Machine-learning estimates, not calculations

ML-estimated HSE06 run on monoclinic ZrO2, first-neighbour pair formed by Nb substituting for Zr and the N interstitial (remark: shallow levels aren't counted) finished: -1/-2 charge-state transition energy above the VBM = 4.28 eV